Approximate values: calculated results with some random noise added.

Using approximate DFT-r2SCAN, we find that the upper limit of the migration energy within the (1 0 0) plane for Hf migration by the vacancy mechanism in ZrO2 (P21/c, monoclinic, on Zr's site, paired with a vacancy of Zr, charge -4) is 3.36 eV.
For the In–vacancy pair moving on the Zr sublattice in monoclinic zirconium dioxide (5- charge state) (remark: The guest and the vacancy have formal charges of one sign, so they may repel, and be kept together only by the definition), approximate DFT-r2SCAN gives the upper limit of the migration energy for three-dimensional diffusion as 3.57 eV.
The approximate DFT-r2SCAN result for the upper limit of the migration energy within the (1 0 0) plane of interstitial Si diffusion in β-gallium(III) oxide (4+ charge state) (remark: In r2SCAN a form with the displaced host atom further from the guest, or the host further rearranged, lies up to 0.2 eV below the lowest compact form) is 1.95 eV.
For the upper limit of the migration energy within the (1 0 0) plane for Cl migration by the vacancy mechanism in Ga2O3 (C2/m, β-phase, on O's site, paired with a vacancy of O, charge +3) (remark: The guest and the vacancy have formal charges of one sign, so they may repel, and be kept together only by the definition), the approximate DFT-r2SCAN value is about 1.88 eV.
The approximate DFT-r2SCAN number for the upper limit of the migration energy for three-dimensional diffusion of interstitial Na diffusion in wurtzite gallium(III) nitride (1+ charge state) is 2.33 eV.
The approximate DFT-r2SCAN result for the upper limit of the migration energy for three-dimensional diffusion of interstitial Mn diffusion in orthorhombic disilicon dinitride oxide (neutral charge state, unpaired electrons: 3) (remark: In HSE06 the form with 5 unpaired electrons is 0.12 eV lower, and its own barrier is 0.47 eV) is 3.18 eV.
Q: What is the approximate DFT-r2SCAN upper limit of the migration energy for three-dimensional diffusion for interstitial Sn diffusion in 4H-silicon carbide (2+ charge state)? A: about 3.12 eV.
The approximate DFT-r2SCAN value of the upper limit of the migration energy within the (0 0 1) plane for He migration by the interstitial mechanism in InGaZnO4 (P2/m, ordered crystalline, charge 0) is about 1.25 eV.
